Estimates, from a fitted model

# ML-estimated shear modulus [gigapascals]; ML-estimated thermal conductivity κ [W/(m K)]; ML-estimated elastic modulus [GPa]; ML-estimated bulk modulus B [GPa]
Ti$_{3}$SiGe$_{2}$ 90 7.6 219 139
ScAlRh$_{2}$ 90 68 237 188
WNPt 120 16.4 301 344
Mg$_{6}$Sn$_{5}$ 22 16.2 54 40.3
InCl$_{3}$ (No. 167) 9 1.73 21.8 13.3
TaVCr$_{2}$O$_{8}$ 80 4.55 211 127
Ag6Ge5 25 20.7 71 82
Al$_{0.792}$Ga$_{0.008}$Co$_{6.32}$W$_{0.88}$ 100 20.4 266 209
HfRu$_{2}$ 75 10.6 213 243
Al(CoB)2 120 22.7 294 201
ZrNiMo 61 13.0 175 180
Nb$_{0.9}$Hf$_{0.1}$ (No. 229) 34 25.9 87 162
CeSi3 (Pm-3m) 60 21.8 149 93
AgH 19 3.47 52 55
FeO$_{9}$Sb$_{3}$ 100 13.2 250 184
Mg0.99Mn0.01O2H2 37 15.7 88 40.8
LaNi$_{4}$Sb (No. 191) 42 14.1 119 122
Zr$_{0.9}$Hf$_{0.1}$C 170 28.5 401 224
Sc6SiB12O29 76 8.0 198 157
CoBr$_{3}$ 9 1.28 23.3 14.9
SrBiAsO$_{5}$ 32 1.65 80 60
Rb$_{2}$Fe$_{2}$Se$_{3}$O$_{12}$ (No. 198) 22 2.19 57 41.9
CeTiV 22 6.4 58 61
TeAlNi4 42 12.5 112 100